Estimates for ideal, clean interfaces

ML-r²SCAN+rVV10 predicts that Fm-3m HgF2(111) covered by Cmcm TiSi2(010) (remark: this method failed a lab check: work of separation) has an ideal work of separation (W_sep) of 3.21 J m⁻². ML-r²SCAN+rVV10 predicts that Fdd2 Ag2O3(010) covered by Fm-3m RbI(100) has an ideal work of separation (W_sep) of 0.72 J m⁻². ML-r²SCAN+rVV10 predicts that Pm-3m NbIr3(111) on R-3c Al2O3(0001) (remark: this method failed a lab check: work of separation) has an ideal work of separation (W_sep) of 2.09 J m⁻². ML-r²SCAN+rVV10 predicts that Fm-3m CaO(100) covered by P6/mmm NbAu2(10-11) (remark: this method failed a lab check: work of separation) has an ideal work of separation (W_sep) of 1.15 J m⁻². ML-r²SCAN+rVV10 predicts that P63/mmc NiAs(10-10) on Fm-3m HfC(100) has an ideal work of separation (W_sep) of 1.31 J m⁻². ML-r²SCAN+rVV10 predicts that Rh(111) on ReB2(10−10) (rhenium diboride structure) (remark: this method has passed no lab check, and failed one on pairs that react) has a separation work of 5.2 J m⁻². ML-r²SCAN+rVV10 predicts that Pm-3m CsBr(110) covered by Im-3m W(100) (remark: this method failed a lab check: work of separation) has an ideal work of separation (W_sep) of 0.58 J m⁻². ML-r²SCAN+rVV10 gives P6_422 TaSi2(10-10) covered by P6_3/mmc Co(0001) an ideal work of separation (W_sep) of 4.12 J m⁻². ML-r²SCAN+rVV10 predicts that Co(0001) on TiSi2(001) (C49 structure) (remark: this method has passed no lab check, and failed one on pairs that react) has a separation work of 3.97 J m⁻². ML-r²SCAN+rVV10 predicts that I4/mmm Mn2Au(110) on Pm-3m Ca3SnO(110) (remark: this method failed a lab check: work of separation) has an ideal work of separation (W_sep) of 1.04 J m⁻². ML-r²SCAN+rVV10 predicts that I4/mmm VNi3(101) on Cmcm ZrTe5(010) has an ideal work of separation (W_sep) of 2.2 J m⁻². ML-r²SCAN+rVV10 predicts that P6_3/mmc AgAlO2(10-10) covered by Pm-3m TlBr(110) has an ideal work of separation (W_sep) of 0.58 J m⁻². ML-r²SCAN+rVV10 gives P6_3/mmc CrSb(10-10) covered by R-3m MoB2(10-14) an ideal work of separation (W_sep) of 1.9 J m⁻². ML-r²SCAN+rVV10 gives Fddd Ag2SO4(111) covered by Ccce AuSn4(001) (remark: this method failed a lab check: work of separation) an ideal work of separation (W_sep) of 0.82 J m⁻². ML-r²SCAN+rVV10 predicts that P6_222 NbGe2(0001) covered by Im-3m W(110) has an ideal work of separation (W_sep) of 4.59 J m⁻². ML-r²SCAN+rVV10 gives P-31m BaSb2O6(10-11) covered by Im-3m W(110) (remark: this method failed a lab check: work of separation) an ideal work of separation (W_sep) of 2.45 J m⁻².